Estimates, from a fitted model

Columns: ML-estimated fundamental band gap [eV]; ML-estimated formation energy [eV/atom]
Cs3Sb0.44Bi1.56Cl9: 2.9 -1.61
Na2ZnGe2Te6: 1.1 -0.45
InAsW2O9: 3.8 -1.93
Ca0.08Ba2.92SiO: 0.61 -1.40
HgFe2Se3: 0.59 -0.33
F-43m ZnSe0.02S0.98: 3.6 -1.05
Ag3CsNd6Te14Y2: 1.1 -1.39
Ca3Sb4S9: 1.8 -1.07
CaFe4O7: 1.9 -1.99
Na3Fe6HO10: 1.8 -1.70
MnBr1.2N0.8O6: 2.7 -0.53
Sr0.999Ce0.001ClF: 8.1 -3.62
P-3m1 Nd2S0.98Se0.02O2: 4.2 -3.60
Sn0.9Fe0.1I2: 2.1 -0.47
Ba6Ti6AsBrO23: 3.4 -3.05
Zn0.14Mn0.86Ga2Se4: 2.5 -0.79
Cd3As1.6P0.4: 0.12 -0.15
Ca3Mg2(ClO2)2: 6.2 -3.10
AlBiSeCl3.98Br0.02: 2.4 -1.28
C2/m Cu0.9Zn0.1Br2: 1.7 -0.54
BaMnH9: 2.6 -0.18
La4Tb3Se3N5: 1.8 -1.98
Cm Sr4InB3O10: 4.7 -2.95
Bi1.5In0.5O3: 2.7 -1.34